Estimates from a network trained on simulations for known or invented materials (not calculations).

With ML-DFT-r2SCAN, we obtain for MgCuP [Pnma] a widest phonon gap of 3 cm-1. With ML-r2SCAN+rVV10, we obtain for TlSbOCl4 [C2] a widest phonon gap of 213 cm-1. With ML-DFT-r2SCAN, we obtain for NdIn3(BO3)4 [C2/c] a widest phonon gap of 219 cm-1. Calculations on tungsten oxytetrabromide [I4] with ML-r2SCAN+rVV10 yield a widest phonon gap of 306 cm-1. Calculations on Co10Si6Rh5 [Fmm2] with ML-DFT-r2SCAN yield a widest phonon gap of 17 cm-1. With ML-DFT-r2SCAN, we obtain for BaRaSb2F14 [Cc] a widest phonon gap of 115 cm-1. Calculations on NiCoPbF6 [P42nm] with ML-r2SCAN+U yield a widest phonon gap of 11 cm-1. With ML-r2SCAN+U, we obtain for ZnIn2WF6 [Fm-3m] a widest phonon gap of 69 cm-1. With ML-DFT-r2SCAN, we obtain for K3ScHf2O7 [P63/mmc] a widest phonon gap of 34 cm-1. With ML-DFT-r2SCAN, we obtain for Ca3ZnS4 [P2/c] a widest phonon gap of 0 cm-1. With ML-DFT-r2SCAN, we obtain for CsK2ZnH5 [I4/mcm] a widest phonon gap of 568 cm-1. Calculations on EuGa2O4 [Pbcn] with ML-DFT-r2SCAN yield a widest phonon gap of 37 cm-1. Calculations on MgZn4Se5 [P3m1] with ML-r2SCAN+rVV10 yield a widest phonon gap of 55 cm-1. Calculations on RbTlF4 [Pbcm] with ML-DFT-r2SCAN yield a widest phonon gap of 36 cm-1. Calculations on IrPd6SeCl14 [P3] with ML-r2SCAN+U+rVV10 yield a widest phonon gap of 28 cm-1. With ML-r2SCAN+rVV10, we obtain for CuCrSnS4 [Imma] a widest phonon gap of 4 cm-1.